These calculated values have been blurred a little, so none is exact.

Density functional theory with approximate r2SCAN+rVV10 with HSE06 band edges puts the n-type Schottky barrier for a hexagonal Sc5Si3 (0001) contact to fluorite calcium fluoride (111) (remark: this method failed a lab check: a barrier's change between two metals on one substrate) at about 2.8 eV.
Approximate r2SCAN+rVV10 with HSE06 band edges predicts the n-type Schottky barrier for an orthorhombic molybdenum diphosphide (111) contact to antifluorite magnesium silicide (111) (remark: this method failed a lab check: a barrier's change between two metals on one substrate) to be about -0.13 eV.
The value we adopt for the approximate r2SCAN with HSE06 band edges n-type Schottky barrier of the α-Ga2O3 (0001)–molybdenum disilicide interface (remark: this method failed its lab check) is about 0.2 eV.
For reference, the approximate r2SCAN+rVV10 with HSE06 band edges n-type Schottky barrier for Fd-3m LaRu2(111) on P-3m1 TiS2(0001) (remark: this method failed a lab check: a barrier's change between two metals on one substrate) is about 1.1 eV.
Approximate r2SCAN with HSE06 band edges n-type Schottky barrier for the indium arsenide (001)–antimony interface (remark: this method failed a lab check: a barrier's change between two contacts on one III–V crystal; this method failed a lab check: a barrier's change between two nitrides or other such compounds on Si or Ge): about -0.37 eV.
Going by approximate r2SCAN+rVV10 with HSE06 band edges, the n-type Schottky barrier for P63/mmc Ru(0001) on P213 RuSi(110) (remark: this method failed a lab check: a barrier's change between two metals on one substrate) should be 0.73 eV.
Our approximate r2SCAN+rVV10 with HSE06 band edges estimate of the n-type Schottky barrier for P6/mmm LaGa2(0001) on P-3m1 ZrSe2(0001) (remark: this method failed a lab check: a barrier's change between two metals on one substrate) is 0.4 eV.
Density functional theory with approximate r2SCAN+rVV10 with HSE06 band edges puts the n-type Schottky barrier for barium (110) on niobium pentoxide (111) at 0.53 eV.
